# Output of a DFT surrogate for known or invented materials (not first-principles results)

ML-r2SCAN with hybrid band edges run on 4H-SiC/InO₀.₆N₀.₆ interface (remark: a learned potential made the glass; this method failed a lab check) finished: conduction band offset (In₁O₀.₆N₀.₆ relative to 4H-SiC) = -1.85 eV
ML-r2SCAN with hybrid band edges run on GaN/Hf₀.₈Ho₀.₂O₁.₉ interface (remark: a learned potential made the glass; this method failed a lab check; 4f levels left out) finished: conduction band offset (Hf₀.₈Ho₀.₂O₁.₉ relative to GaN) = 1.82 eV
ML-r2SCAN with hybrid band edges run on InGaAs₂/La₂Y₂O₅ interface (remark: a learned potential made the glass; this method failed a lab check) finished: conduction band offset (La₂Y₂O₅ relative to InGaAs₂) = 2.52 eV
ML-r2SCAN with hybrid band edges run on 4H-SiC/HfₓTi₁₋ₓS₂ (x = 0.9) interface (remark: a learned potential made the glass; this method failed a lab check) finished: conduction band offset (Hf₀.₉Ti₀.₁S₂ relative to 4H-SiC) = 0.25 eV
ML-r2SCAN with hybrid band edges run on Si/Ga₀.₈Zr₀.₂O₀.₉₇N₀.₄₂ interface (remark: a learned potential made the glass; this method failed a lab check) finished: conduction band offset (Ga₀.₈Zr₀.₂O₀.₉₇N₀.₄₂ relative to Si) = -0.11 eV
ML-r2SCAN with hybrid band edges run on 4H-SiC/Tm₀.₆P₀.₄O₁.₉ interface (remark: a learned potential made the glass; this method failed a lab check; 4f levels left out) finished: conduction band offset (Tm₀.₆P₀.₄O₁.₉ relative to 4H-SiC) = 2.16 eV
ML-r2SCAN with hybrid band edges run on SiGe₃/Ta₀.₇Hf₀.₃O₂.₃₅ interface (remark: a learned potential made the glass; this method failed a lab check) finished: conduction band offset (Ta₀.₇Hf₀.₃O₂.₃₅ relative to SiGe₃) = 1.47 eV
ML-r2SCAN with hybrid band edges run on 4H-SiC/Hf₀.₇Ti₀.₃O₁.₄₅N₀.₃₆ interface (remark: a learned potential made the glass; this method failed a lab check) finished: conduction band offset (Hf₀.₇Ti₀.₃O₁.₄₅N₀.₃₆ relative to 4H-SiC) = -0.20 eV
ML-r2SCAN with hybrid band edges run on Si/Al₀.₅Si₀.₅N₁.₁₇ interface (remark: a learned potential made the glass; this method failed a lab check) finished: conduction band offset (Al₀.₅Si₀.₅N₁.₁₇ relative to Si) = 1.26 eV
ML-r2SCAN with hybrid band edges run on amorphous Al1S1.29N0.14 on Si (remark: a learned potential made the glass; this method failed a lab check) finished: conduction band offset (Al₁S₁.₂₉N₀.₁₄ relative to Si) = 1.39 eV
ML-r2SCAN with hybrid band edges run on GaN/Ho₀.₇Hf₀.₃O₁.₂N₀.₃ interface (remark: a learned potential made the glass; this method failed a lab check; 4f levels left out) finished: conduction band offset (Ho₀.₇Hf₀.₃O₁.₂N₀.₃ relative to GaN) = 1.28 eV
ML-r2SCAN with hybrid band edges run on amorphous Ta0.8Tb0.2O2.3 on monolayer WSe2 (remark: a learned potential made the glass; this method failed a lab check; 4f levels left out) finished: conduction band offset (Ta₀.₈Tb₀.₂O₂.₃ relative to WSe₂) = 0.61 eV
ML-r2SCAN with hybrid band edges run on 4H-SiC/La₀.₆Ca₀.₄O₁.₃ interface (remark: a learned potential made the glass; this method failed a lab check) finished: conduction band offset (La₀.₆Ca₀.₄O₁.₃ relative to 4H-SiC) = -0.27 eV
ML-r2SCAN with hybrid band edges run on Ge/Ta₀.₉Zr₀.₁O₂.₄₅ interface (remark: a learned potential made the glass; this method failed a lab check) finished: conduction band offset (Ta₀.₉Zr₀.₁O₂.₄₅ relative to Ge) = 1.64 eV
ML-r2SCAN with hybrid band edges run on GaN/Si₀.₇Bi₀.₃O₁.₈₅ interface (remark: a learned potential made the glass; this method failed a lab check) finished: conduction band offset (Si₀.₇Bi₀.₃O₁.₈₅ relative to GaN) = 2.05 eV
ML-r2SCAN with hybrid band edges run on amorphous Hf0.6B0.4O1.8 on monolayer MoS2 (remark: a learned potential made the glass; this method failed a lab check) finished: conduction band offset (Hf₀.₆B₀.₄O₁.₈ relative to MoS₂) = 2.44 eV
ML-r2SCAN with hybrid band edges run on amorphous Y0.7Nb0.3O1.8 on GaN (remark: a learned potential made the glass; this method failed a lab check) finished: conduction band offset (Y₀.₇Nb₀.₃O₁.₈ relative to GaN) = 1.21 eV
ML-r2SCAN with hybrid band edges run on GaAs/Y₀.₆Hf₀.₄O₁.₇ interface (remark: a learned potential made the glass; this method failed a lab check) finished: conduction band offset (Y₀.₆Hf₀.₄O₁.₇ relative to GaAs) = 1.98 eV
ML-r2SCAN with hybrid band edges run on GaAs/Hf₀.₉La₀.₁O₁.₉₅ interface (remark: a learned potential made the glass; this method failed a lab check) finished: conduction band offset (Hf₀.₉La₀.₁O₁.₉₅ relative to GaAs) = 2.08 eV
ML-r2SCAN with hybrid band edges run on single-layer MoS₂/SrCaO₂ interface (remark: a learned potential made the glass; this method failed a lab check) finished: conduction band offset (SrCaO₂ relative to MoS₂) = 2.96 eV
ML-r2SCAN with hybrid band edges run on GaN/Po₀.₈B₀.₂O₁.₉ interface (remark: a learned potential made the glass; this method failed a lab check) finished: conduction band offset (Po₀.₈B₀.₂O₁.₉ relative to GaN) = 0.58 eV
ML-r2SCAN with hybrid band edges run on 4H-SiC/Hf₀.₈Al₀.₂O₀.₇₆N₀.₇₆ interface (remark: a learned potential made the glass; this method failed a lab check) finished: conduction band offset (Hf₀.₈Al₀.₂O₀.₇₆N₀.₇₆ relative to 4H-SiC) = 0.00 eV
ML-r2SCAN with hybrid band edges run on 4H-SiC/Dy₀.₆Hf₀.₄O₁.₇ interface (remark: a learned potential made the glass; this method failed a lab check; 4f levels left out) finished: conduction band offset (Dy₀.₆Hf₀.₄O₁.₇ relative to 4H-SiC) = 0.30 eV
ML-r2SCAN with hybrid band edges run on single-layer WS₂/Al₀.₉Zr₀.₁O₁.₃₃N₀.₁₅ interface (remark: a learned potential made the glass; this method failed a lab check) finished: conduction band offset (Al₀.₉Zr₀.₁O₁.₃₃N₀.₁₅ relative to WS₂) = 1.82 eV